Machine-learning estimates for real and hypothetical materials

1. MgZr3Ti3VGe4 (P4/nmm): ML-r²SCAN compression modulus 121 GPa
2. CsCl-type HoRh(100) deposited on cubic CuI(100), coincidence cell 2: ML-r2SCAN+rVV10 with HSE06 band edges (remark: this method failed a lab check; 4f levels left out) barrier height ΦBn 1.5 eV
3. β-Al₁.₂₅In₀.₂₅Ga₀.₅O₃/β-(In₀.₁₂₅Ga₀.₈₇₅)₂O₃ interface, (−201) orientation, at the in-plane lattice constant of β-In₀.₂₅Ga₁.₇₅O₃: an ML model of a dielectric-dependent hybrid + spin-orbit coupling (remark: this method failed a lab check) conduction band lineup (second layer measured from the first layer) -0.7 eV
4. Fe(110) on LaOCl(001) (matlockite structure): ML-r2SCAN+rVV10 with HSE06 band edges barrier height ΦBn 1.5 eV